README: all listed values are machine-learned estimates of what the stated method would give and should not be cited as calculations or measurements. Some random noise has been added.

For the complex formed by a vanadium dopant on a silicon site and a carbon dopant on a silicon site in β-silicon nitride (P6₃/m, no. 176), we find the ML-predicted HSE06 binding energy (neutral defects, isolated defects minus complex) to be 1.6 eV.
With exchange and correlation described by ML-predicted r2SCAN, the segregation energy (energy change on moving the dopant from inside the semiconductor to its most stable interface site) for an interface between NiSi (MnP type) and Ge(110) containing a single nitrogen interstitial (remark: an idealized interface) is about -1.66 eV.
In the ML-predicted HSE06 description of a vacancy with two S and two Sb on neighbouring lattice sites in diamond cubic Si, the cluster binding energy (isolated neutral vacancy and dopants minus the neutral cluster) is about 9.0 eV.
The predicted dopant segregation energy for one boron atom in an interstitial position at the buried interface of Y0.6B0.4O1.5-covered Si(001) (remark: an idealized interface; a learned potential made the glass), using ML-predicted r2SCAN, is -0.9 eV.
With exchange and correlation described by ML-predicted HSE06, the binding energy (positive if they attract) (between neutral defects) for an O–La defect pair (O_{i}–La_{Ge}) in zinc-blende Si0.5Ge0.5 (an ordered alloy) is about 1.6 eV.
Here the binding energy Eb for neutral defects (energy cost of separating the pair) for Co on Al's site next to interstitial H in zinc-blende AlAs (F-43m) is given by ML-predicted HSE06 as about 1.48 eV.
Applied to P incorporated on the O sublattice adjacent to Sc incorporated on the N sublattice (P_O–Sc_N) in sinoite (Si2N2O), ML-predicted HSE06 gives the E_bind (neutral defects, energy released on pairing) as about 2.6 eV.
For a system consisting of the Mn5Ge3/SiGe(110) heterointerface hosting a single tin atom replacing Si (remark: an idealized interface), the ML-predicted r2SCAN segregation energy (minimum dopant energy over interface sites minus its energy within the semiconductor) is 0.2 eV.
This section concerns an overlayer of TiN(001) on BaO-ended BaTiO3(001) (cubic perovskite structure) with sulfur at 3.8 atoms per nm² at the buried interface (remark: not checked against measurements), whose interfacial work of separation (both surfaces relaxed, impurity retained by the one that binds it more strongly) in ML-predicted r2SCAN is 0.4 J/m2.
The ML-predicted HSE06 prediction for the E_bind (neutral pair from neutral constituents, energy released on pairing) of the N–Mg complex (N_As–Mg_Al) in AlAs is 1.1 eV.
Using ML-predicted HSE06, we find that the binding energy (energy released on pairing) for neutral pair from neutral constituents for P on Zn's site next to interstitial Hf in wurtzite ZnO (P63mc) is about 1.85 eV.
The ML-predicted HSE06 value of the binding energy (positive if they attract) (between neutral defects) for a F-for-C substitution complexed with a S-for-C substitution (FC–SC) in 3C-carborundum is 1.35 eV.
If you need the relaxed separation work for a film of Al(111) on MoO2(010) (tugarinovite structure) with a sheet density of 6.2e14 phosphorus atoms per cm² at the interface (remark: not checked against measurements), ML-predicted r2SCAN gives about 1.4 J/m2.
